Surrogate-model predictions

| Compound | Functional | Remark | Interface separation energy [J/m^2] |
|---|---|---|---|
| Pm$\bar{3}$n Mo$_{3}$Si (110)/Pa$\bar{3}$ MgTe$_{2}$ (100) stack | ML-estimated r2SCAN+rVV10 | this method failed a lab check: work of separation | 2.7 |
| Pm$\bar{3}$m TbHg (110)/I$\bar{4}$2d AgGaS$_{2}$ (101) stack | ML-estimated r2SCAN+rVV10 | this method failed a lab check: work of separation | 1.85 |
| I4/mmm In (101)/P6$_{3}$/m Si$_{3}$N$_{4}$ (11$\bar{2}$0) stack | ML-estimated r2SCAN+rVV10 | this method failed a lab check: work of separation | 2.02 |
| P6$_{3}$/mmc Ti$_{2}$AlC (0001)/4H SiC (10$\bar{1}$0) stack | ML-estimated r2SCAN+rVV10 | this method failed a lab check: work of separation | 4.63 |